These calculated values have been blurred a little, so none is exact

The complex formed by a Sb-for-Si substitution and a P-for-Ge substitution in zinc-blende Si$_{0.5}$Ge$_{0.5}$ (long-range-ordered alloy) was studied in approximate HSE06, where its complex binding energy (energy released on pairing) for $\mathrm{P_{Ge}}$[+1] + $\mathrm{Sb_{Si}}$[+1] + 2 e⁻ ⇌ ($\mathrm{P_{Ge}}$-$\mathrm{Sb_{Si}}$)[0] equals 0.63 eV.
The complex formed by an In monovacancy and a Zn-for-In substitution in bixbyite indium sesquioxide was studied in approximate HSE06 (remark: Zn_In–v_In(-4) may not be converged), where its complex binding energy (energy released on pairing) for $\mathrm{Zn_{In}}$[−1] + $\mathrm{V_{In}}$[−3] ⇌ ($\mathrm{Zn_{In}}$-$\mathrm{V_{In}}$)[−4] equals -1.2 eV.
Within approximate HSE06, Se on Si's site next to interstitial H in diamond cubic Si (Fd-3m) is found to have a complex binding energy (energy released on pairing) for $\mathrm{Se_{Si}}$[+1] + $\mathrm{H_{i}}$[−1] ⇌ ($\mathrm{Se_{Si}}$-$\mathrm{H_{i}}$)[0] of 1.74 eV.
The complex formed by an O interstitial and a P-for-Si substitution in β-trisilicon tetranitride was studied in approximate HSE06 (remark: the host may rearrange around O_i(-2)), where its complex binding energy (energy released on pairing) for $\mathrm{P_{Si}}$[+1] + $\mathrm{O_{i}}$[−2] ⇌ ($\mathrm{P_{Si}}$-$\mathrm{O_{i}}$)[−1] equals 1.6 eV.
Within approximate HSE06, As on N's site next to Fe on Ga's site in wurtzite GaN (P63mc) is found to have a complex binding energy (energy released on pairing) for $\mathrm{As_{N}}$[+1] + $\mathrm{Fe_{Ga}}$[0] + h⁺ ⇌ ($\mathrm{As_{N}}$-$\mathrm{Fe_{Ga}}$)[+2] of 0.99 eV.
The complex formed by a F interstitial and a Cl-for-O substitution in m-zirconium oxide was studied in approximate HSE06 (remark: F_i(+1) can rearrange into a lower defect; F_i can rearrange into a lower defect), where its complex binding energy (energy released on pairing) for $\mathrm{Cl_{O}}$[+1] + $\mathrm{F_{i}}$[+1] ⇌ ($\mathrm{Cl_{O}}$-$\mathrm{F_{i}}$)[+2] equals 1.9 eV.
The complex formed by a Mo monovacancy and a N-for-S substitution in 2H-molybdenum(IV) sulfide was studied in approximate HSE06 (remark: the host may rearrange around N_S–v_Mo(-2); N_S–v_Mo can rearrange into a lower defect), where its complex binding energy (energy released on pairing) for $\mathrm{N_{S}}$[−1] + $\mathrm{V_{Mo}}$[−1] ⇌ ($\mathrm{N_{S}}$-$\mathrm{V_{Mo}}$)[−2] equals 0.41 eV.
Within approximate HSE06, the complex formed by a W-for-Hf substitution and an Al-for-Zr substitution in ordered Hf$_{0.5}$Zr$_{0.5}$O$_{2}$ (Pc) (long-range-ordered alloy) is found to have a complex binding energy (energy released on pairing) for $\mathrm{Al_{Zr}}$[0] + $\mathrm{W_{Hf}}$[+2] ⇌ ($\mathrm{Al_{Zr}}$-$\mathrm{W_{Hf}}$)[+2] of 0.09 eV.
Within approximate HSE06, the complex formed by a Ti-for-Si substitution and a C-on-Si antisite in 4H-carborundum is found to have a complex binding energy (energy released on pairing) for Fermi energy at the conduction band edge of 0.02 eV.
The complex formed by a Mg-for-Ga substitution and a Mg-for-Ga substitution in beta-gallia (C2/m) was studied in approximate HSE06, where its complex binding energy (energy released on pairing) for $\mathrm{Mg_{Ga}}$[−1] + $\mathrm{Mg_{Ga}}$[0] ⇌ ($\mathrm{Mg_{Ga}}$-$\mathrm{Mg_{Ga}}$)[−1] equals -0.01 eV.
The complex formed by an O monovacancy and a Sn-for-Hf substitution in monoclinic hafnium dioxide was studied in approximate HSE06, where its complex binding energy (energy released on pairing) for $\mathrm{Sn_{Hf}}$[0] + $\mathrm{V_{O}}$[0] ⇌ ($\mathrm{Sn_{Hf}}$-$\mathrm{V_{O}}$)[0] equals 2.17 eV.
Within approximate HSE06, the complex formed by a H interstitial and a Mg-for-Al substitution in rhombohedral lanthanum aluminum oxide is found to have a complex binding energy (energy released on pairing) for Fermi energy at mid-gap of 0.57 eV.
Within approximate HSE06, the complex formed by a Si monovacancy and a Sn-for-Si substitution in low quartz (silicon dioxide) (remark: Sn_Si–v_Si(-2) can rearrange into a lower defect; Sn_Si–v_Si(-2) may not be converged; Sn_Si–v_Si can rearrange into a lower defect; the host may rearrange around v_Si(-2)) is found to have a complex binding energy (energy released on pairing) for $\mathrm{Sn_{Si}}$[0] + $\mathrm{V_{Si}}$[−2] ⇌ ($\mathrm{Sn_{Si}}$-$\mathrm{V_{Si}}$)[−2] of 2.41 eV.
Within approximate HSE06, the complex formed by a Si-for-Ga substitution and an O-for-P substitution in zinc-blende gallium(III) phosphide (F$\bar{4}$3m) is found to have a complex binding energy (energy released on pairing) for $\mathrm{O_{P}}$[−1] + $\mathrm{Si_{Ga}}$[+1] ⇌ ($\mathrm{O_{P}}$-$\mathrm{Si_{Ga}}$)[0] of 1.22 eV.
Within approximate HSE06, the complex formed by a La-for-Al substitution and a Ca-for-Al substitution in alpha-aluminium oxide (remark: the host may rearrange around Ca_Al–La_Al(+1)) is found to have a complex binding energy (energy released on pairing) for $\mathrm{Ca_{Al}}$[0] + $\mathrm{La_{Al}}$[+1] ⇌ ($\mathrm{Ca_{Al}}$-$\mathrm{La_{Al}}$)[+1] of 0.28 eV.
Within approximate HSE06, the complex formed by a F monovacancy and a Na-for-Ca substitution in cubic calcium difluoride is found to have a complex binding energy (energy released on pairing) for neutral pair from neutral constituents of 7.05 eV.
Within approximate HSE06, S on N's site next to S on N's site in wurtzite AlN (P63mc) is found to have a complex binding energy (energy released on pairing) for Fermi energy at the conduction band edge of 0.55 eV.
Within approximate HSE06, F on O's site next to a vacancy of Y in cubic Y2O3 (Ia-3) (remark: the host may rearrange around F_O–v_Y(+1)) is found to have a complex binding energy (energy released on pairing) for $\mathrm{F_{O}}$[+1] + $\mathrm{V_{Y}}$[0] ⇌ ($\mathrm{F_{O}}$-$\mathrm{V_{Y}}$)[+1] of 0.9 eV.
Within approximate HSE06, the complex formed by a H interstitial and a Zn-for-Ga substitution in CuAu-I ordered In$_{0.5}$Ga$_{0.5}$As (P$\bar{4}$m2) (long-range-ordered alloy) is found to have a complex binding energy (energy released on pairing) for neutral pair from neutral constituents of 1.09 eV.
Within approximate HSE06, the complex formed by a Nb-for-Sn substitution and an Al-for-Sn substitution in tetragonal rutile stannic oxide is found to have a complex binding energy (energy released on pairing) for Fermi energy at the valence band edge of -0.19 eV.
Within approximate HSE06, the complex formed by a H interstitial and an Y-for-La substitution in hexagonal lanthanum(III) oxide is found to have a complex binding energy (energy released on pairing) for $\mathrm{Y_{La}}$[0] + $\mathrm{H_{i}}$[+1] ⇌ ($\mathrm{Y_{La}}$-$\mathrm{H_{i}}$)[+1] of 0.63 eV.
S on P's site next to Si on In's site in zinc-blende InP (F-43m) was studied in approximate HSE06, where its complex binding energy (energy released on pairing) for Fermi energy at the conduction band edge equals -0.48 eV.
Within approximate HSE06, the complex formed by a Mg monovacancy and a Ga-for-Mg substitution in magnesia (MgO) (Fm$\bar{3}$m) is found to have a complex binding energy (energy released on pairing) for Fermi energy at mid-gap of 1.16 eV.
Al on Zn's site next to Al on Zn's site in wurtzite ZnO (P63mc) was studied in approximate HSE06, where its complex binding energy (energy released on pairing) for $\mathrm{Al_{Zn}}$[+1] + $\mathrm{Al_{Zn}}$[+1] ⇌ ($\mathrm{Al_{Zn}}$-$\mathrm{Al_{Zn}}$)[+2] equals -0.33 eV.
The complex formed by a H interstitial and an Al-for-Si substitution in zircon-type hafnium orthosilicate was studied in approximate HSE06, where its complex binding energy (energy released on pairing) for $\mathrm{Al_{Si}}$[−1] + $\mathrm{H_{i}}$[−1] ⇌ ($\mathrm{Al_{Si}}$-$\mathrm{H_{i}}$)[−2] equals -0.26 eV.
The complex formed by a H interstitial and a Sn-for-Ga substitution in zinc-blende gallium(III) arsenide was studied in approximate HSE06, where its complex binding energy (energy released on pairing) for $\mathrm{Sn_{Ga}}$[+1] + $\mathrm{H_{i}}$[+1] ⇌ ($\mathrm{Sn_{Ga}}$-$\mathrm{H_{i}}$)[+2] equals 0.05 eV.
The complex formed by an Al-for-Zn substitution and an Ag-for-Zn substitution in zinc-blende ZnS (F$\bar{4}$3m) was studied in approximate HSE06, where its complex binding energy (energy released on pairing) for $\mathrm{Ag_{Zn}}$[0] + $\mathrm{Al_{Zn}}$[+1] ⇌ ($\mathrm{Ag_{Zn}}$-$\mathrm{Al_{Zn}}$)[+1] equals 0.02 eV.
Within approximate HSE06, In on Ge's site next to interstitial F in diamond-cubic Ge (Fd-3m) is found to have a complex binding energy (energy released on pairing) for neutral pair from neutral constituents of 1.26 eV.
Within approximate HSE06, the complex formed by a B monovacancy and a Si-for-B substitution in h-boron nitride (P6$_{3}$/mmc) (remark: Si_B–v_B(+1) has rearranged away from the named sites; v_B can rearrange into a lower defect) is found to have a complex binding energy (energy released on pairing) for $\mathrm{Si_{B}}$[+1] + $\mathrm{V_{B}}$[0] ⇌ ($\mathrm{Si_{B}}$-$\mathrm{V_{B}}$)[+1] of 2.24 eV.
Within approximate HSE06, Zn on Ga's site next to a vacancy of In in InGaZnO4 (P2/m) (an ordered alloy) (remark: Zn_Ga–v_In(-4) can rearrange into a lower defect; Zn_Ga–v_In(-4) may not be converged; Zn_Ga–v_In can rearrange into a lower defect) is found to have a complex binding energy (energy released on pairing) for $\mathrm{Zn_{Ga}}$[−1] + $\mathrm{V_{In}}$[−3] ⇌ ($\mathrm{Zn_{Ga}}$-$\mathrm{V_{In}}$)[−4] of -1.39 eV.
Within approximate HSE06, the complex formed by a H interstitial and a F-for-O substitution in tetragonal strontium titanium oxide (I4/mcm) (remark: sensitive to the host's soft mode; the perfect host can distort, which the reference lacks) is found to have a complex binding energy (energy released on pairing) for $\mathrm{F_{O}}$[+1] + $\mathrm{H_{i}}$[+1] ⇌ ($\mathrm{F_{O}}$-$\mathrm{H_{i}}$)[+2] of -0.33 eV.
The complex formed by an O monovacancy and a F-for-O substitution in wurtzite beryllia (P6$_{3}$mc) was studied in approximate HSE06, where its complex binding energy (energy released on pairing) for $\mathrm{F_{O}}$[+1] + $\mathrm{V_{O}}$[0] ⇌ ($\mathrm{F_{O}}$-$\mathrm{V_{O}}$)[+1] equals 0.39 eV.